A fitted model's guesses for real and hypothetical materials (not first-principles results).

ML-DFT (r2SCAN) run on Al2Sn3O7 (space group P4_2mc) finished: m_h* = 1.3 m₀
ML-DFT (r2SCAN) run on Na3Ca3AlP4 (space group P6_3mc) finished: m_h* = 0.7 m₀
ML-r2SCAN+U run on KMgAsF6 (space group R3c) finished: m_h* = 13 m₀
ML-r2SCAN+U run on MnAl2Sb2(PO4)6 (space group R-3) finished: m_h* = 11 m₀
ML-DFT (r2SCAN) run on Na2Tl2ThS4 (space group Pm) finished: m_h* = 0.8 m₀
ML-r2SCAN+U run on MnAs2O4 (space group P2_1/c) finished: m_h* = 9 m₀
ML-DFT (r2SCAN) run on Ra3Nb2O2(PO4)4 (space group P-1) finished: m_h* = 13 m₀
ML-r2SCAN+rVV10 run on C3H8N10O4 (space group P-1) finished: m_h* = 10 m₀
ML-DFT (r2SCAN) run on LiTaSiO5 (space group C2/c) finished: m_h* = 3.1 m₀
ML-HSE06 with spin-orbit coupling where it matters, averaged at 300 K, over all directions run on Cs2NpCl4F2 (space group C2/m) finished: direction-averaged hole mass from HSE06 = 22 m₀
ML-DFT (r2SCAN) run on CaCrIrO6 (space group P312) finished: m_h* = 4 m₀
ML-r2SCAN+rVV10 run on GeMoS2Cl4 (space group P312) finished: m_h* = 5 m₀
ML-DFT (r2SCAN) run on NaSr2ReO6 (space group Fm-3m) finished: m_h* = 2.9 m₀
ML-r2SCAN+rVV10 run on KBaY3In2Se6S3 (space group C2) finished: m_h* = 0.9 m₀
ML-r2SCAN+rVV10 run on Mn2HfCl6 (space group P-31m) finished: m_h* = 5 m₀
ML-DFT (r2SCAN) run on CsInTe2 (space group I-4m2) finished: m_h* = 0.8 m₀
ML-DFT (r2SCAN) run on BiSrF5 (space group Cmcm) finished: m_h* = 3 m₀
ML-DFT (r2SCAN) run on FeZnOTe (space group Pnma) finished: m_h* = 1.7 m₀
ML-r2SCAN+rVV10 run on CsSrTaS4 (space group P2_1/m) finished: m_h* = 1.6 m₀
ML-DFT (r2SCAN) run on ScNbO2(TeO3)2 (space group P3) finished: m_h* = 2.5 m₀
ML-r2SCAN+U+rVV10 run on Mg3Sb2AsP3O15 (space group P-1) finished: m_h* = 4 m₀
ML-r2SCAN+rVV10 run on YScTe3 (space group C2/c) finished: m_h* = 0.4 m₀
ML-DFT (r2SCAN) run on BiGa7Rh8F48 (space group R-3) finished: m_h* = 28 m₀
ML-r2SCAN+rVV10, averaged at 300 K run on RbCdGeAs2 (space group P-1) finished: direction-averaged hole mass = 0.9 m₀